Predictions of a model fitted to DFT for real and hypothetical materials.

| Formula | Space group | Theory | Result |
|---|---|---|---|
| KCsMnMo$_{4}$O$_{10}$ | No. 2 | ML-HSE06 | electronic permittivity 4.5 |
| KInO$_{2}$ | No. 62 | ML-r²SCAN | electronic permittivity by r2SCAN 3.6 |
| TiInGaPb12O22 | Cc | ML-r²SCAN | electronic permittivity 5.9 |
| Li$_{2}$O$_{2}$ (lithium peroxide) | No. 64 | ML-r²SCAN | electronic permittivity 2.7 |
| KRbCdPt$_{2}$O$_{6}$ | No. 1 | ML-HSE06 | electronic permittivity 4.1 |
| SrMoO$_{3}$(SeO$_{3}$) | No. 2 | ML-r²SCAN | electronic permittivity 3.8 |
| Mg2SnO4 | Pnma | ML-r²SCAN | electronic permittivity 3.4 |
| Al3InTe6 | P32 | ML-r²SCAN and HSE06 | electronic permittivity 7.3 |
| Li$_{2}$NiSnO$_{4}$ | No. 12 | ML-HSE06, on the structure from r²SCAN+U | electronic permittivity 3.7 |
| Sr$_{3}$Sc$_{2}$NiBi$_{2}$O$_{12}$ | No. 62 | ML-HSE06 | electronic permittivity 4.5 |
| BeGeSc$_{2}$N$_{4}$ | No. 121 | ML-r²SCAN | electronic permittivity by r2SCAN 6.1 |
| Mg4O(PO4)2 | P2/m | ML-r²SCAN | electronic permittivity by r2SCAN 2.5 |
| ZnTa$_{2}$O$_{6}$ (zinc tantalate) | No. 44 | ML-r²SCAN | electronic permittivity 5.1 |
| ZnIn$_{2}$CrF$_{6}$ | No. 139 | ML-HSE06 | electronic permittivity 3.4 |
| Tl2CeAcS4 | P2/m | ML-HSE06 | electronic permittivity 5.6 |
| Zn$_{2}$SiO$_{4}$ (zinc silicate) | No. 62 | ML-r²SCAN | electronic permittivity by r2SCAN 3.0 |
| CaNbSiGeO$_{7}$ | No. 143 | ML-r²SCAN | electronic permittivity by r2SCAN 3.9 |
| KAgHfTe$_{3}$ | No. 11 | ML-r²SCAN | electronic permittivity 9 |
| Cs$_{6}$K$_{7}$Cd$_{4}$SbAs$_{6}$ | No. 166 | ML-r²SCAN and r²SCAN+rVV10 | electronic permittivity 5.7 |
| BeN$_{2}$O$_{4}$·3H$_{2}$O | No. 2 | ML-HSE06 | electronic permittivity 2.2 |
| AlAu$_{3}$O$_{6}$ | No. 12 | ML-r²SCAN+U and HSE06 | electronic permittivity 5.4 |
| Si$_{3}$As$_{2}$S$_{3}$ | No. 2 | ML-r²SCAN | electronic permittivity 5.9 |
| Rb$_{4}$Bi$_{2}$CdCl$_{12}$ | No. 166 | ML-r²SCAN and r²SCAN+rVV10 | electronic permittivity 3.1 |
| SrCa$_{2}$Co$_{3}$Se$_{3}$F$_{3}$ | No. 82 | ML-HSE06 | electronic permittivity 5.9 |
| Ti$_{4}$Tl$_{3}$Fe$_{3}$I$_{6}$Br$_{15}$ | No. 62 | ML-HSE06 | electronic permittivity 4.4 |
| NdAl2N3 | Cmc21, no. 36 | ML-r²SCAN | electronic permittivity 5.8 |
| K$_{5}$Mg$_{2}$Be$_{3}$P$_{5}$O$_{20}$ | No. 2 | ML-r²SCAN | electronic permittivity by r2SCAN 2.4 |
| LaAlO$_{3}$ (lanthanum aluminum oxide) | No. 221 | ML-r²SCAN | electronic permittivity by r2SCAN 4.4 |
| MnSO4·H2O | C2/c | ML-r²SCAN | electronic permittivity 2.6 |
| Ba$_{2}$SrFe$_{6}$O$_{12}$ | No. 19 | ML-HSE06 | electronic permittivity 3.9 |
| Ga$_{2}$TeSe$_{2}$ | No. 151 | ML-r²SCAN and r²SCAN+rVV10 | electronic permittivity 7.5 |
| Bi$_{2}$O$_{2}$S (bismuth oxysulfide) | No. 166 | ML-r²SCAN and r²SCAN+rVV10 | electronic permittivity 9 |